Calculated results with some random noise added

Within approximate HSE06, a defect pair of nitrogen on the oxygen site and nitrogen on the oxygen site in beta-Ga2O3 (C2/m) is found to have a (3+/2+) thermodynamic transition level above the valence band edge of 0.86 eV.
A defect pair of a substitutional beryllium atom and a substitutional silicon atom in diamond (C) was studied in approximate HSE06, where its (0/-) thermodynamic transition level above the valence band edge equals 3.23 eV.
Within approximate HSE06, a defect pair of a carbon antisite on the silicon site and chlorine on the carbon site in 4H-SiC (remark: C_Si–Cl_C can rearrange into a lower defect) is found to have a (2+/+) thermodynamic transition level above the valence band edge of 1.71 eV.
Within approximate HSE06, Hf on La's site next to N on O's site in hexagonal La2O3 (P-3m1) (remark: a level of Hf_La–N_O(-1) may be missing) is found to have a (-/2-) thermodynamic transition level above the valence band edge of 4.58 eV.